Machine-learning estimates, not calculations

Within ML-estimated HSE06, Nb on Sn's site next to interstitial Mn in rutile SnO2 (P42/mnm) is found to have a binding energy Eb ((Nb_Sn-Mn_i)^•• formed from Nb_Sn^• + Mn_i^•, energy cost of separating the pair) of -0.07 eV. Interstitial Cl next to interstitial H in C (Fd-3m) was studied in ML-estimated HSE06, where its binding energy Eb (neutral pair from neutral constituents, energy cost of separating the pair) equals 2.97 eV. A complex of a beryllium-on-silicon substitution and a tellurium-on-nitrogen substitution in β-silicon nitride was studied in surrogate HSE06, where its binding energy Eb ((Be_Si-Te_N)^•• formed from Be_Si^× + Te_N^••, energy cost of separating the pair) equals 4.18 eV. Within ML-estimated HSE06, a complex of an iron-on-silicon substitution and an iron-on-silicon substitution in alpha-quartz silica (P3_221) is found to have a binding energy Eb ((Fe_Si-Fe_Si)^• formed from Fe_Si^× + Fe_Si^•, energy cost of separating the pair) of 0.45 eV.